Estimates, from a fitted model

Table. ML-estimated enthalpy of formation from the elements [eV/atom].
CeF7Tb | -4.1
In1.9Ta3.6Mo2.4Se6 | -0.69
BaCoC2O6 (R-3m) | -2.0
Cl8H3Hg6Li3O5 | -1.1
BrHMgO | -1.9
GaH6Rb3 | -0.27
Ta7Al | -0.08
Li3SiCl7 | -1.8
Gd3Mg | -0.12
AsF3 (#19) | -2.2
Cu3Pd4 | -0.11
Cl4MnNaRb | -2.0
Pr3AlAs4O16 | -2.6
Zn0.35Cd0.65O | -1.5
F3Mg (#148) | -3.0
AgSe2Tl3 | -0.32
PPt | -0.57
Ga3S4 | -1.0
Sr5P3 | -1.1
GdRh3 | -0.51
O9SrZr4 | -3.8
Nd3AlO6 | -3.7
Mo0.97Pt1.03 | -0.30
Ti0.88Al0.12 | -0.13
FLuO | -4.2
Bi4MnO7 | -1.4
Au2Nd4O17Ti4 | -3.0
BaFe4Ge2O9 | -2.0
Bi12.5Sm0.94ReO25.06 | -1.4
Pr10Mg2O17 | -3.6
CrSe3Y | -1.4
OSc2Sr (#63) | -1.6